C<sub>6</sub>H<sub>9</sub>NO<sub>4</sub> (space group P2<sub>1</sub>/m) by ML-HSE => estimated bandgap 5.17 eV
bilayer AuAlP2Se6 by ML-r2SCAN+rVV10 (remark: this method failed a lab check) => separation energy per unit area 0.262 J/m^2
Sc<sub>3</sub>Ag<sub>9</sub>Sb<sub>2</sub>Au<sub>10</sub> (space group Cm) by ML-r²SCAN => unscreened plasma frequency 3.56 eV
1L MoS<sub>2</sub> contacted by WSi<sub>2</sub>(110) by ML-r2SCAN+rVV10 with HSE06 band edges (remark: this method failed a lab check) => n-SBH 0.50 eV
Sb₄O₂TeSeS₂ (space group Cm) by ML-HSE06+D3 => optical permittivity ε<sub>opt</sub> 11.5
intermetallic SrNiAl<sub>9</sub> (space group P6<sub>3</sub>/mmc) by ML-GGA-PBEsol => bulk resistivity at room temperature 17.7 μΩ-cm
Al<sub>0.375</sub>Ga<sub>0.625</sub>As<sub>0.375</sub>Sb<sub>0.625</sub>/Al<sub>0.8125</sub>Ga<sub>0.1875</sub>As heterojunction on a (001) In<sub>0.25</sub>Al<sub>0.75</sub>As substrate by ML-HSE06 + spin-orbit coupling (remark: this method failed a lab check) => conduction band lineup (Al<sub>0.8125</sub>Ga<sub>0.1875</sub>As measured from Al<sub>0.375</sub>Ga<sub>0.625</sub>As<sub>0.375</sub>Sb<sub>0.625</sub>) -0.26 eV
BaIr on amorphous ZrO2 with 7 O/nm² between them by ML-r²SCAN (remark: a learned potential made the glass; this method failed a lab check) => EWF 3.66 eV
CCo (space group Pm-3m), (110) surface by ML-r²SCAN => workfunction 4.85 eV
LiCaSiF<sub>9</sub> (space group R-3) by ML-r²SCAN => ε(0) 5.52
intermetallic LaAlMn<sub>2</sub> (space group P4/nmm) by ML-r2SCAN+rVV10 => formation energy -0.19 eV atom⁻¹
C16H14CdO7 (space group P-1) by ML-r2SCAN+rVV10 => formation energy -0.43 eV atom⁻¹
Eu<sub>2</sub>CN<sub>2</sub>Br (space group R-3m) by ML-PBEsol+U (remark: without LO-TO splitting) => maximum zone-center phonon frequency (no LO-TO splitting) 2048 1/cm
RbZn<sub>4</sub>Sb<sub>3</sub>S<sub>12</sub> (space group R3) by ML-HSE => optical permittivity ε<sub>opt</sub> 5.17
intermetallic MgCoIn<sub>2</sub> (space group Cmcm) by ML-r²SCAN => rigidity modulus 32.5 GPa
Hg<sub>0.1875</sub>Cd<sub>0.8125</sub>S/In<sub>0.375</sub>Al<sub>0.625</sub>P heterojunction on a (001) Zn<sub>0.625</sub>Cd<sub>0.375</sub>Se substrate by ML-HSE06 + spin-orbit coupling (remark: this method failed a lab check) => conduction band lineup (In<sub>0.375</sub>Al<sub>0.625</sub>P measured from Hg<sub>0.1875</sub>Cd<sub>0.8125</sub>S) 0.83 eV
largely disordered Lu<sub>3</sub>Ta/a-SiO<sub>2</sub> interface by ML-r²SCAN (remark: a learned potential made the glass; this method failed a lab check) => EWF 3.25 eV
amorphous 37.9Al<sub>2</sub>O<sub>3</sub>-33.1SrO-29SiO<sub>2</sub> (mol%) by ML-r2SCAN with HSE06's shift (remark: a learned potential made the glass; this method failed a lab check) => estimated optical band gap (Tauc) 5.76 eV
Mg2GeO4 (space group I-42d) by ML-r²SCAN => electronic part of the relative permittivity at the r²SCAN level 2.78
CaYNiO4 (space group I4mm) by ML-r²SCAN => rigidity modulus 87 GPa
In<sub>0.1875</sub>Al<sub>0.8125</sub>As<sub>0.8125</sub>Sb<sub>0.1875</sub>/In<sub>0.8125</sub>Al<sub>0.1875</sub>As<sub>0.9375</sub>Sb<sub>0.0625</sub> heterojunction on a (001) AlAs<sub>0.25</sub>Sb<sub>0.75</sub> substrate by ML-HSE06 + spin-orbit coupling (remark: this method failed a lab check) => conduction band lineup (In<sub>0.8125</sub>Al<sub>0.1875</sub>As<sub>0.9375</sub>Sb<sub>0.0625</sub> measured from In<sub>0.1875</sub>Al<sub>0.8125</sub>As<sub>0.8125</sub>Sb<sub>0.1875</sub>) -0.78 eV
LiY<sub>16</sub>Si<sub>31</sub> (lithium yttrium silicide) (space group Fmm2) by ML-r²SCAN => estimated bandgap 0.00 eV
intermetallic Ba<sub>8</sub>Sn<sub>2</sub>Bi (space group C2/m) by ML-r²SCAN => bulk modulus 16.6 GPa
Ba<sub>9</sub>SnO<sub>10</sub> (barium tin oxide) (space group P2<sub>1</sub>) by ML-r²SCAN => bulk modulus 61 GPa